# Estimates from a network trained on simulations for real and hypothetical materials (not simulated directly)

lanthanum scandium oxide (LaScO3) in P63
functional: ML-r²SCAN
r2SCAN electronic dielectric constant: 4.36

magnesium vanadium nitride (Mg2VN2) in P-3m1, neutral nitrogen vacancy defect, nitrogen chemical potential at its upper limit
functional: ML-r²SCAN
E_form: 3.36 eV